Compound & Space group & System & Method & c-axis lattice thermal conductivity [W/m·K] \\
\hline
KHSe3O2 & P21/c & at 300 K & ML-r²SCAN & 0.62 \\
La3PuSe6 & C2221 & at 300 K & ML-r2SCAN+U & 1.40 \\
melilite-type strontium zinc silicate & - & temp. 300 K & ML-r²SCAN & 2.15 \\
SrCu(CO3)F2 & Pbcm & at 300 K & ML-r²SCAN & 1.76 \\
monoclinic Be$_4$LiP$_3$ & Cm, #8 & temp. 300 K & ML-r2SCAN+rVV10 & 7.9 \\
Hf6Te2MoO18 & P63 & at 300 K & ML-r2SCAN+U & 2.69 \\
SrYNaSe2S & Cmcm & at 300 K & ML-r²SCAN & 1.78 \\
monoclinic ordered In$_{0.5}$Al$_{2.5}$S$_5$H & C2, #5 & temp. 300 K & ML-r²SCAN & 2.87 \\
hexagonal AlMnSc$_3$S$_7$ & P6$_3$, #173 & temp. 300 K & ML-r2SCAN+rVV10 & 2.95 \\
monoclinic NiSrP$_2$O$_7$ & P2$_1$/c, #14 & temp. 300 K & ML-r2SCAN+U & 2.41 \\
RaCaF4 & R-3m & at 300 K & ML-r²SCAN & 2.22 \\
orthorhombic PuAcO$_5$ & Immm, #71 & temp. 300 K & ML-r²SCAN & 3.7 \\